Properties predicted by machine learning for materials that may not exist.

With ML-r²SCAN+rVV10, we obtain for two-layer Na2Hf(OH)6 (remark: this method failed a lab check) a separation work of 0.46 J/m^2.

With ML-r²SCAN+rVV10, we obtain for bilayer WS2 (space group 160) (remark: this method failed a lab check) a separation work of 0.34 J/m^2.

Calculations on two-layer VOCl2 with ML-r²SCAN+rVV10 (remark: this method failed a lab check) yield a separation work of 0.21 J/m^2.

Calculations on two-layer V2Se2O7F2 with ML-r²SCAN+rVV10 (remark: this method failed a lab check) yield a separation work of 0.64 J/m^2.

With ML-r²SCAN+rVV10, we obtain for two-layer TiOBr2 (remark: this method failed a lab check) a separation work of 0.21 J/m^2.

Calculations on two-layer NbOF3 with ML-r²SCAN+rVV10 (remark: this method failed a lab check) yield a separation work of 0.34 J/m^2.

With ML-r²SCAN+rVV10, we obtain for bilayer Cd3Rh2S6 (remark: this method failed a lab check) a separation work of 0.44 J/m^2.

With ML-r²SCAN+rVV10, we obtain for two-layer Au2Se3O10 (remark: this method failed a lab check) a separation work of 0.40 J/m^2.

With ML-r²SCAN+rVV10, we obtain for two-layer NbTlTe4 (remark: this method failed a lab check) a separation work of 0.34 J/m^2.

Calculations on two-layer Nb2MoS6 with ML-r²SCAN+rVV10 (remark: this method failed a lab check) yield a separation work of 0.37 J/m^2.

Calculations on two-layer Al2Ge2O5(OH)4 with ML-r²SCAN+rVV10 (remark: this method failed a lab check) yield a separation work of 0.40 J/m^2.

With ML-r²SCAN+rVV10, we obtain for two-layer PdAsSe (remark: this method failed a lab check) a separation work of 0.46 J/m^2.

With ML-r²SCAN+rVV10, we obtain for two-layer CrBr3 (remark: this method failed a lab check) a separation work of 0.20 J/m^2.

With ML-r²SCAN+rVV10, we obtain for two-layer SbS2 (remark: this method failed a lab check) a separation work of 0.32 J/m^2.

With ML-r²SCAN+rVV10, we obtain for two-layer Bi2Se3 (remark: this method failed a lab check) a separation work of 0.29 J/m^2.

With ML-r²SCAN+rVV10, we obtain for bilayer Ta3WTe8 (remark: this method failed a lab check) a separation work of 0.37 J/m^2.

With ML-r²SCAN+rVV10, we obtain for two-layer NbOBr2 (remark: this method failed a lab check) a separation work of 0.23 J/m^2.

Calculations on two-layer Zr2PS2 with ML-r²SCAN+rVV10 (remark: this method failed a lab check) yield a separation work of 0.33 J/m^2.

Calculations on two-layer Pt2SbTe2 with ML-r²SCAN+rVV10 (remark: this method failed a lab check) yield a separation work of 0.56 J/m^2.

Calculations on two-layer LiCSO3F3 with ML-r²SCAN+rVV10 (remark: this method failed a lab check) yield a separation work of 0.14 J/m^2.

Calculations on bilayer TiTeS with ML-r²SCAN+rVV10 (remark: this method failed a lab check) yield a separation work of 0.32 J/m^2.

Calculations on two-layer Zr2CSe2 with ML-r²SCAN+rVV10 (remark: this method failed a lab check) yield a separation work of 0.34 J/m^2.

Calculations on bilayer PtNBr (space group 59) with ML-r²SCAN+rVV10 (remark: this method failed a lab check) yield a separation work of 0.28 J/m^2.

Calculations on bilayer Nb2Te2As7F2 with ML-r²SCAN+rVV10 (remark: this method failed a lab check) yield a separation work of 0.31 J/m^2.